- Ca5InGa4 (P4/mmm): ML-r2SCAN, from the Fermi surface directionally averaged Drude plasma energy 6.05 eV
- Sr3Y5Ag2Pd18Rh2 (P-6m2, no. 187): ML-r2SCAN plasma energy 2.70 eV
- intermetallic Ba2PtSn (P21/m, no. 11): ML-r2SCAN plasma energy 1.28 eV
- palladium aluminum oxide (Pd2AlO6) (Cmmm, no. 65): ML-r2SCAN plasma energy 1.56 eV
- Hf4SiC2 (Cmcm): ML-r2SCAN plasma energy 3.44 eV
- intermetallic Sc5Pd4Mn (P4/mmm, no. 123): ML-r2SCAN plasma energy 4.79 eV
- intermetallic PdPtLa6 (C2/m, no. 12): ML-r2SCAN+rVV10 plasma energy 2.54 eV
- nickel magnesium silicide (Ni12Mg2Si7) (P-6, no. 174): ML-r2SCAN plasma energy 2.97 eV
- intermetallic BaRh2Zn3 (P6/mmm, no. 191): ML-r2SCAN plasma energy 3.46 eV
- intermetallic Li3Pb (Fm-3m, no. 225): ML-r2SCAN plasma energy 6.14 eV
- intermetallic TiCrPd2Pt4 (C2/m, no. 12): ML-r2SCAN plasma energy 2.89 eV
- intermetallic SrLa2Ir9 (R-3m, no. 166): ML-r2SCAN plasma energy 2.89 eV
- intermetallic Ni5Pt6 (P2/m, no. 10): ML-r2SCAN plasma energy 5.22 eV
- intermetallic Ta4AgPd7 (P-1, no. 2): ML-r2SCAN plasma energy 3.09 eV
- intermetallic Mg3Zn5Ga10Au2 (P63mc, no. 186): ML-r2SCAN plasma energy 4.40 eV
- Y2GaPPt2Rh2 (P3m1): ML-r2SCAN plasma energy 3.96 eV
- aluminum cobalt tin germanide (Al2Co12SnGe9) (R3, no. 146): ML-r2SCAN, from the Fermi surface directionally averaged Drude plasma energy 2.03 eV
- ErCoSn (Pnma): ML-r2SCAN plasma energy 1.55 eV
- intermetallic Sr3Er2Au4 (C2/m, no. 12): ML-r2SCAN plasma energy 2.68 eV
- intermetallic Sr2Cu3Ga (P-1, no. 2): ML-r2SCAN plasma energy 3.07 eV
- intermetallic Sr2Pt3Sn4Lu (P-4m2, no. 115): ML-r2SCAN plasma energy 3.99 eV
- intermetallic Hf2RuAl3 (P63/mmc, no. 194): ML-r2SCAN plasma energy 3.10 eV
- cerium iridium boride (CeIr2B2) (Fddd, no. 70): ML-r2SCAN plasma energy 2.80 eV
- LiTiPt2 (I4/mmm): ML-r2SCAN plasma energy 4.73 eV
- tantalum aluminum carbide (Ta5Al2C3) (R-3m, no. 166): ML-r2SCAN plasma energy 3.20 eV
- intermetallic Mg2Ag6Ni (Cm, no. 8): ML-r2SCAN plasma energy 6.05 eV
- ZnGa2Al (P4/mmm): ML-r2SCAN plasma energy 9.91 eV
- Sr17Hf12 (I-43m): ML-r2SCAN plasma energy 1.15 eV
- SrPd5Sn3 (Cmcm): ML-r2SCAN plasma energy 3.33 eV
- yttrium palladium selenide (YPdSe4) (P2/m, no. 10): ML-r2SCAN+rVV10 plasma energy 2.90 eV
- La8Tl3Pt3Rh (Cm): ML-r2SCAN plasma energy 1.99 eV
- intermetallic Pt5CuZn6 (Cmmm, no. 65): ML-r2SCAN plasma energy 6.92 eV